Surrogate-model predictions

monoclinic HfO2, C(Hf)–As(O) pair by ML-estimated HSE06 (remark: shallow levels aren't counted) -> charge-state transition level (+1/−1) referenced to the VBM 2.62 eV
4H-SiC, Zn(C)–S(C) pair by surrogate HSE06 (remark: shallow levels aren't counted) -> charge-state transition level (+2/+1) referenced to the VBM 0.5 eV
m-ZrO2, Cu(i)–Na(Zr) pair by ML-estimated HSE06 -> association energy (neutral pair from neutral constituents, > 0 is attractive) 6.94 eV